Predictions of a model fitted to DFT (not simulated directly).

Calculations on SrZr0.5Ti0.5O3/Ba0.5Pb0.5HfO3 on SrSnO3(001) with an ML model of a dielectric-dependent hybrid + spin-orbit coupling (remark: this method failed a lab check) yield a conduction band discontinuity ΔE_c (positive if higher in Ba₀.₅Pb₀.₅HfO₃) of 0.24 eV.

Calculations on BaCaO₂ in No. 62 (300 K) with ML-DFT (r2SCAN) yield a phonon thermal conductivity of the isotopically pure crystal of 3.6 W/m-K.